Estimates, from a fitted model

ML-estimated formation energy [eV per atom]:
cerium monocarbide: -0.47
PSe2: -0.16
K2Co3Te4: -0.49
EuY2Cl9: -2.57
EuSnN2: -0.70
LiBiH2CO5: -1.44
Cr23Os6: 0.05
Mn0.2Co0.8S1.33: -0.59